Estimates for ideal, clean interfaces

compound & functional & remark & interface separation energy [J/m^2] \\
\hline
zirconium digermanide (001) [Cmcm]/scandium(III) sulfide (001) [Fddd] interface & ML-estimated r²SCAN+rVV10 & this method failed a lab check: work of separation & 0.85 \\
NdHg(110) [Pm-3m]/copper(I) iodide (110) [F-43m] interface & ML-estimated r²SCAN+rVV10 & this method failed a lab check: work of separation & 1.11 \\